compound & space group & case & functional & remark & result \\
\hline
Zr5Al3C(0001)/barium selenide (100) & - & - & ML-r2SCAN+rVV10 with HSE06 band edges & this method failed a lab check & hole barrier height 2.4 eV \\
PdCN2(101) surface & I-42d, no. 122 & from the bulk band edges & ML-r2SCAN meta-GGA & - & CBM depth below vacuum 4.5 eV \\
Ag4Pb & I4/m, no. 87 & - & ML-r2SCAN meta-GGA & - & root-mean-square Fermi velocity 11 ×10⁵ m/s \\
Ba3MgAg4PtRh3 & Amm2 & - & ML-r2SCAN meta-GGA & - & elastic constant C44 23 GPa \\